{"compound": "Pt (001)–LaAlO3 (10−14) interface", "method": "ML-r²SCAN+rVV10 with HSE06 band edges", "Ec − EF at the interface [eV]": 2.37}
{"compound": "As1 Ga4 Sb3", "space_group": "I-42m", "system": "hydrogen at an interstitial site", "method": "an ML model of the study of a defect (r²SCAN+rVV10, against HSE06's band edges)", "remark": "further charges may be stable", "defect formation enthalpy at mid-gap EF under the growth conditions most favourable to the defect [eV]": 1.99}